Machine-learning estimates, not calculations

Calculations on interstitial Cr diffusion in BN (F-43m) (zinc-blende, charge +2) with ML-estimated r2SCAN yield a migration barrier of 2.44 eV.

Calculations on S migration by the vacancy mechanism in Y2O3 (Ia-3) (bixbyite, on O's site, paired with a vacancy of O, charge -2) with ML-estimated r2SCAN yield a migration barrier of 3.16 eV.

With estimated r2SCAN, we obtain for Sn(i) in charge state +4 in zircon, ZrSiO4 a migration enthalpy of 1.26 eV.

With estimated HSE06, we obtain for the Sn interstitial, q = 0 in bulk 2H-WS2 a long-range migration barrier of 1.1 eV.

With ML-r2SCAN, we obtain for I_O + V_O complex with charge +1 in HfSiO4 (I41/amd) (zircon-type) a migration barrier of 4.19 eV.

With ML-predicted r2SCAN, we obtain for Sb_Si + V_Si complex in NiSi2 (Fm-3m) (fluorite-type) a rate-limiting migration barrier of 1.74 eV.

With ML-predicted r2SCAN, we obtain for the interstitial Ag atom in the +1 charge state in cuprite Cu2O a long-range migration barrier of 0.31 eV.

Calculations on Lu migration by the interstitial mechanism in ZrO2 (P21/c) (monoclinic, charge +3) with ML-HSE06 yield a migration barrier of 2.18 eV.

Calculations on interstitially diffusing Zn [0] in SiC (3C) with ML-r2SCAN yield a migration barrier of 1.6 eV.

With ML-estimated r2SCAN, we obtain for B on the Zn site paired with a Zn vacancy with charge -1 in ZnTe (F-43m) (zinc-blende) an activation energy for migration of 1.69 eV.

Calculations on Be_int^+2 in C (diamond-cubic) with ML-r2SCAN yield a diffusion barrier of 1.21 eV.

With ML-estimated r2SCAN, we obtain for interstitial Mo diffusion in ZnO (P63mc) (wurtzite, charge +2) an energy barrier for diffusion (excluding formation) of 1.05 eV.

With estimated r2SCAN, we obtain for Bi migration by the interstitial mechanism in BeO (P63mc) (wurtzite, charge +5) an activation energy for migration of 3.6 eV.

With ML-predicted r2SCAN, we obtain for Pd(i) [+1] in CaF2 (fluorite-type) a migration barrier of 1.57 eV.

With estimated r2SCAN, we obtain for Be_int [+2] in ZnS (zinc-blende) a long-range migration barrier of 0.89 eV.

With ML-estimated r2SCAN, we obtain for interstitial N with charge -1 in zinc-blende GaP a migration barrier of 1.46 eV.